InP$_{18}$Sb$_{18}$Sc$_{35}$ (#156) by ML-DFT-r2SCAN => bulk modulus K 82 GPa
LiIr$_{2}$Te$_{4}$ (lithium iridium telluride) (#164) by ML-r2SCAN+rVV10 => bulk modulus K 56 GPa
intermetallic Tm$_{2}$Cu$_{2}$In (#127) by ML-DFT-r2SCAN => bulk modulus K 84 GPa
TiOS (Pnma) by ML-DFT-r2SCAN => bulk modulus K 66 GPa
Au$_{2}$CaCo$_{2}$Rh$_{2}$Sr (#164) by ML-DFT-r2SCAN => bulk modulus K 85 GPa
Ge2O3F2 (P-1) by ML-rev-vdW-DF2 => bulk modulus K 140 GPa
intermetallic K$_{3}$Pr$_{6}$Ga$_{3}$Rh$_{4}$ (#8) by ML-DFT-r2SCAN => bulk modulus K 23 GPa
Sr$_{2}$Zn$_{6}$Sb$_{3}$ (strontium zinc antimonide) (#189) by ML-DFT-r2SCAN => bulk modulus K 50 GPa
K8NaTe (P-3m1) by ML-DFT-r2SCAN => bulk modulus K 8 GPa
HgSbAs (R3m) by ML-r2SCAN+rVV10 => bulk modulus K 23 GPa
Li2YHf5N5 (C2/m) by ML-DFT-r2SCAN => bulk modulus K 156 GPa
Li$_{2}$CaTiO$_{4}$ (lithium calcium titanium oxide) (#91) by ML-DFT-r2SCAN => bulk modulus K 106 GPa